Surrogate-model predictions

zinc-blende gallium antimonide, P–Y complex (P_{Sb}–Y_{Ga})
functional: ML-predicted HSE06 hybrid DFT
binding energy of the complex (neutral pair from neutral constituents, energy cost of separating the pair): 0.35 eV